Estimates, from a fitted model

Columns: ML-estimated band gap [electron volts]; ML-estimated average volume per atom [Å³]; ML-estimated shear modulus [GPa]
Al0.001Ge0.999 | 0.74 22.7 50
Li0.95Rb0.05AsH4NO3F [P21/c] | 5.23 9.99 13.2
orthorhombic CsSr2GaSe5 [Cmc21, orthorhombic] | 2.27 30.7 15.2
TiAgSe2 | 0.44 20.4 24.1
BaZrO0.4Se2.6 | 1.38 26.0 31.9
Sn0.5Al0.5O2 | 4.63 10.38 114
orthorhombic Pr0.01Ca0.99CoO3 [Pnma, orthorhombic] | 0.49 10.44 73
K3Nd0.75La0.25Sb2S8 | 2.18 28.6 10.5
monoclinic Nb2GeTe4 [P21/c, monoclinic] | 0.20 26.1 31.6
Cs2LiLuBr6 | 6.15 33.4 9.7
MoO0.21Se1.79 [P63/mmc] | 1.49 19.45 34.9
EuAg2SnS4 | 1.87 23.4 16.7
Ba2P2Se3O2 | 2.25 25.1 16.3
ZnMoH2O5 | 3.91 11.64 22.7
ZnIn4As4S | 0.76 26.4 28.0
Mg0.37Sc2Zn0.63S4 | 2.42 20.8 32.4
Yb2Pr2SmTlS8 | 1.72 24.1 31.4
Al1.97In0.03O3 | 8.04 8.78 145
CuNa0.3Al0.7Te2 | 1.27 26.9 14.8
LiB14Rh | 1.75 7.92 147
C4N | 3.22 10.00 48.5
Ce3Zn0.025Mg0.475SiS7 | 2.42 23.0 29.7
hexagonal CaAs2O2 [P63/mmc, hexagonal] | 1.73 17.70 25.8
monoclinic CsBiCl4 [P21/c, monoclinic] | 3.45 32.8 6.9
Ba5(Bi7O13)2 | 2.77 18.07 24.1
Cu0.84Fe0.16O | 1.90 11.14 36.0
Ga0.67Sb1.33S0.15 | 0.71 27.4 25.1
Mg4Ga6Se13 | 2.66 24.2 19.6
H0.75Nb0.32S2 | 2.05 18.92 9.9
CuBr1.4Cl0.6 | 1.73 24.8 7.4
InLa3S7Pt | 1.95 23.5 28.2
LiNb2VSe10 | 0.64 22.8 17.9